Estimates, from a fitted model

ML-estimated Debye temperature θ_D [kelvins]:
Mg1 Pb1 Yb1, 190
Ti0.3Mn2.7AlC (Pm-3m), 540
As8 Eu1 Mn2 Zn9, 270
Ta0.7Fe0.3, 310
Ag1 Na1 S1, 250
Ba0.98Ca0.02Se, 210
As10 Cd12 Co1 Na4, 190
CoGaS, 370
Bi1.9As0.1Se3, 170
Ru2 Si1, 430
S0.2Te0.8, 150
LiLuAs2, 260
Cu2 P2 Tb1, 350
CoNb0.8P0.4Sb0.6, 400
Ca0.22Sr0.78Pd3P, 230
Fe1 Se4 Yb1, 200
B2 Rh13 Y3, 350
Cu0.9977Ag0.0023 (Fm-3m), 340
La2NdRh3C5, 330
Ba2 F2 O1 Ta2 Ti2, 260
Al1 O1 Se1, 370
Pt1 S1 Te1, 220
Cs2 Pd3 Se4, 130
F3 Na1 W1, 260